According to ML-r²SCAN, the YNi2Tl5 (121) surface [Immm] has an energy of adsorption of OOH (r²SCAN meta-GGA) of 2.5 eV.